Estimates for ideal, clean interfaces

Fm-3m Co2FeAl(110) on Pm-3m ZrRh3(100) was studied in surrogate r2SCAN+rVV10, where its ideal work of separation equals 4.5 J m-2. the tetragonal Ta2Si(112)/cubic LaNi2(111) interface was studied in surrogate r2SCAN+rVV10, where its ideal work of separation equals 3.4 J m-2. Fm-3m TiN(100) on Pnma PdSi(111) was studied in surrogate r2SCAN+rVV10, where its ideal work of separation equals 1.4 J m-2. the cubic CoGa(111)/orthorhombic LaYO3(100) interface was studied in surrogate r2SCAN+rVV10 (remark: this method failed a lab check: work of separation), where its ideal work of separation equals 1.9 J m-2. P63/mmc CuAlO2(11-20) on Cmc21 Zn2PN3(100) was studied in surrogate r2SCAN+rVV10, where its ideal work of separation equals 1.7 J m-2. the orthorhombic Sr3Sn2O7(100)/orthorhombic FeSe2(101) interface was studied in surrogate r2SCAN+rVV10, where its ideal work of separation equals 0.5 J m-2. the hexagonal HfB2(10-11)/trigonal Si3N4(10-10) interface was studied in surrogate r2SCAN+rVV10 (remark: this method failed a lab check: work of separation), where its ideal work of separation equals 2.5 J m-2. Within surrogate r2SCAN+rVV10, I-42d CuGaS2(110) on Fm-3m PbSe(100) is found to have an ideal work of separation of 0.5 J m-2. the C15 ScNi2(111)/hexagonal Ta4AlC3(0001) interface was studied in surrogate r2SCAN+rVV10, where its ideal work of separation equals 4.9 J m-2. the rutile IrO2(110)/marcasite-type NiSb2(101) interface was studied in surrogate r2SCAN+rVV10, where its ideal work of separation equals 1.9 J m-2. Within surrogate r2SCAN+rVV10, the tetragonal InBi(001)/cubic GaAs(100) interface (remark: this method failed a lab check: work of separation) is found to have an ideal work of separation of 0.5 J m-2. Within surrogate r2SCAN+rVV10, the Ta-terminated TaN(10−12) (tungsten carbide type)/Al3Sc(111) interface (remark: this method has passed no lab check, and failed one on pairs that react) is found to have an ideal work of separation of 3.1 J m-2. the tetragonal Zr2Si(211)/rhombohedral Ni3S2(10-11) interface was studied in surrogate r2SCAN+rVV10, where its ideal work of separation equals 2.7 J m-2. Within surrogate r2SCAN+rVV10, Pnnm InS(101) on R-3 Ba2BiSbO6(0001) is found to have an ideal work of separation of 0.9 J m-2. the orthorhombic ScGe(111)/orthorhombic Hf3AlN(010) interface was studied in surrogate r2SCAN+rVV10, where its ideal work of separation equals 3 J m-2. Within surrogate r2SCAN+rVV10, the marcasite-type CuSe2(001)/hexagonal ZrB2(11-20) interface is found to have an ideal work of separation of 2.7 J m-2. Within surrogate r2SCAN+rVV10, the C15 YNi2(110)/CsCl-type SmRh(110) interface is found to have an ideal work of separation of 3.1 J m-2. the monoclinic Nb2Se3(10-1)/pyrochlore Bi2Ir2O7(100) interface was studied in surrogate r2SCAN+rVV10, where its ideal work of separation equals 0.7 J m-2. NiAl(110) on WO2(111) (tugarinovite structure) was studied in surrogate r2SCAN+rVV10 (remark: this method has passed no lab check, and failed one on pairs that react), where its ideal work of separation equals 2 J m-2. Within surrogate r2SCAN+rVV10, the monoclinic SrBi2O4(100)/tetragonal PbTiO3(100) interface is found to have an ideal work of separation of 0.7 J m-2. Within surrogate r2SCAN+rVV10, Pm-3m LaPd3(110) on Im-3m Na(111) is found to have an ideal work of separation of 1.7 J m-2. Within surrogate r2SCAN+rVV10, the cubic SrCl2(111)/rhombohedral Ba3As2O8(0001) interface is found to have an ideal work of separation of 0.2 J m-2. the fcc Ag(111)/tetragonal CdSnAs2(110) interface was studied in surrogate r2SCAN+rVV10 (remark: this method failed a lab check: work of separation), where its ideal work of separation equals 1.2 J m-2. the orthorhombic BaI2(101)/monoclinic ScTaO4(010) interface was studied in surrogate r2SCAN+rVV10, where its ideal work of separation equals 0.6 J m-2.